| Compound | Symmetry | Case | Method | Remark | Result |
|---|---|---|---|---|---|
| SrCuSF (102) surface | P4/nmm | from the bulk band edges | ML-HSE06 hybrid DFT | - | ionization potential 4.20 eV |
| BaZn(SO4)2 | P-3 | (11-24) surface, from the bulk band edges | ML-r2SCAN meta-GGA | - | ionization potential 8.06 eV |
| two-layer VO₂ slab | - | - | ML-r2SCAN+rVV10 | this method failed a lab check | work of separation 0.476 J/m² |
| MoSi2 on CdSe(000-1) | - | - | ML-r2SCAN meta-GGA | - | interface energy 1.83 J/m² |